{"formula": "η′-Cu6Sn5 (001) deposited on rock-salt ThP (100)", "xc": "ML-r²SCAN+rVV10", "remark": "this method failed a lab check", "interfacial work of separation [J/m²]": 1.58}